Surrogate-model predictions

{"formula": "4H-silicon carbide", "case": "vacancy-assisted diffusion of substitutional arsenic on silicon sites, neutral charge state", "xc": "ML-HSE06", "migration barrier [eV]": 5.15}
{"formula": "monoclinic HfO2", "sg": "P21/c", "case": "Mn on Hf's site next to interstitial C", "xc": "ML-predicted HSE06", "remark": "shallow levels aren't counted", "transition level above valence band (-1/-2) [eV]": 3.87}
{"formula": "bixbyite yttria", "case": "migration of the boron interstitial, 1+ charge state", "xc": "surrogate r2SCAN", "migration barrier [eV]": 1.4}
{"formula": "wurtzite beryllium oxide", "case": "migration of the zirconium interstitial, 2+ charge state", "xc": "ML-predicted HSE06", "migration barrier [eV]": 2.02}
{"formula": "ordered Hf0.5Zr0.5O2", "sg": "Pc", "case": "defect pair of a germanium dopant on a zirconium site and beryllium at an interstitial site (Ge(Zr)–Be(i)), ordered alloy structure", "xc": "estimated HSE06", "binding energy (positive if they attract) (Fermi level at mid-gap) [eV]": 0.68}
{"formula": "α-quartz silica", "case": "defect pair of an aluminum dopant on a silicon site and an iodine dopant on an oxygen site (Al(Si)–I(O))", "xc": "ML-predicted HSE06", "binding energy (positive if they attract) (Al_Si(-1) + I_O(0) → Al_Si–I_O(-1)) [eV]": 0.58}
{"formula": "Ga2O3", "sg": "C2/m", "case": "Na migration by the vacancy mechanism, β-phase, on Ga's site, paired with a vacancy of Ga, charge -5", "xc": "ML-predicted HSE06", "migration barrier [eV]": 1.91}
{"formula": "sphalerite zinc selenide", "case": "defect pair of an yttrium dopant on a zinc site and hydrogen at an interstitial site (Y(Zn)–H(i))", "xc": "ML-estimated HSE06", "binding energy (positive if they attract) (Fermi level at the conduction band's bottom) [eV]": 0.82}
{"formula": "β-silicon nitride", "sg": "P63/m", "case": "defect pair of a germanium dopant on a silicon site and an antimony dopant on a silicon site (Ge(Si)–Sb(Si))", "xc": "estimated HSE06", "binding energy (positive if they attract) (Ge_Si(0) + Sb_Si(+1) → Ge_Si–Sb_Si(+1)) [eV]": -0.04}
{"formula": "h-boron nitride", "case": "defect pair of a phosphorus dopant on a boron site and nickel at an interstitial site (P(B)–Ni(i))", "xc": "ML-predicted HSE06", "remark": "shallow levels aren't counted", "transition level above valence band (0/-1) [eV]": 4.69}
{"formula": "argutite (germania)", "case": "defect pair of a beryllium dopant on a germanium site and sodium at an interstitial site (Be(Ge)–Na(i))", "xc": "ML-predicted HSE06", "binding energy (positive if they attract) (Be_Ge(-2) + Na_i(+1) → Be_Ge–Na_i(-1)) [eV]": 1.54}
{"formula": "C-type scandia", "case": "defect pair of an indium dopant on a scandium site and copper at an interstitial site (In(Sc)–Cu(i))", "xc": "ML-estimated HSE06", "binding energy (positive if they attract) (Fermi level at the conduction band's bottom) [eV]": 0.04}
{"formula": "wurtzite zinc oxide", "case": "defect pair of an arsenic dopant on a zinc site and a germanium dopant on a zinc site (As(Zn)–Ge(Zn))", "xc": "ML-HSE06", "binding energy (positive if they attract) (As_Zn(+3) + Ge_Zn(+2) → As_Zn–Ge_Zn(+5)) [eV]": -2.33}
{"formula": "diamond cubic silicon", "sg": "Fd-3m", "case": "defect pair of nitrogen at a substitutional site and vanadium at an interstitial site", "xc": "surrogate HSE06", "remark": "shallow levels aren't counted", "transition level above valence band (+1/0) [eV]": 0.54}
{"formula": "cubic gallium arsenide", "case": "defect pair of an antimony dopant on a gallium site and a silicon dopant on an arsenic site (Sb(Ga)–Si(As))", "xc": "ML-estimated HSE06", "binding energy (positive if they attract) (Sb_Ga(+2) + Si_As(-1) → Sb_Ga–Si_As(+1)) [eV]": 0.92}
{"formula": "2H-aluminum nitride", "case": "defect pair of a strontium dopant on an aluminum site and a vacant aluminum site (Sr(Al)–Va(Al))", "xc": "surrogate HSE06", "remark": "shallow levels aren't counted", "transition level above valence band (+2/+1) [eV]": 0.71}
{"formula": "wurtzite gallium nitride", "case": "defect pair of a beryllium dopant on a gallium site and manganese at an interstitial site (Be(Ga)–Mn(i))", "xc": "ML-HSE06", "binding energy (positive if they attract) (between neutral defects) [eV]": 3.4}
{"formula": "YOF", "sg": "R-3m", "case": "Mn migration by the vacancy mechanism, rhombohedral, on Y's site, paired with a vacancy of Y, charge -1", "xc": "estimated r2SCAN", "migration barrier [eV]": 3.21}
{"formula": "alpha-aluminum oxide", "case": "defect pair of a carbon dopant on an oxygen site and a nickel dopant on an aluminum site (C(O)–Ni(Al))", "xc": "surrogate HSE06", "remark": "shallow levels aren't counted", "transition level above valence band (-1/-2) [eV]": 4.66}
{"formula": "zincblende Si0.5Ge0.5", "sg": "F-43m", "case": "defect pair of an aluminum dopant on a silicon site and a barium dopant on a silicon site (Al(Si)–Ba(Si)), ordered alloy structure", "xc": "ML-HSE06", "binding energy (positive if they attract) (Al_Si(-1) + Ba_Si(0) + h⁺ → Al_Si–Ba_Si(0)) [eV]": 0.41}
{"formula": "zinc-blende GaSb", "sg": "F-43m", "case": "Li on Ga's site next to interstitial H", "xc": "estimated HSE06", "binding energy (positive if they attract) (Fermi level at the valence band's top) [eV]": 0.89}
{"formula": "BAs", "sg": "F-43m", "case": "Ag migration by the vacancy mechanism, zinc-blende, on B's site, paired with a vacancy of B, charge +1", "xc": "estimated r2SCAN", "migration barrier [eV]": 3.39}
{"formula": "anatase (titanium dioxide)", "case": "defect pair of a fluorine dopant on an oxygen site and a scandium dopant on a titanium site (F(O)–Sc(Ti))", "xc": "surrogate HSE06", "binding energy (positive if they attract) (F_O(+1) + Sc_Ti(-1) → F_O–Sc_Ti(0)) [eV]": 0.16}
{"formula": "zincblende gallium phosphide", "sg": "F-43m", "case": "defect pair of manganese at an interstitial site and manganese at an interstitial site (Mn(i)–Mn(i))", "xc": "ML-HSE06", "remark": "shallow levels aren't counted", "transition level above valence band (+1/0) [eV]": 1.35}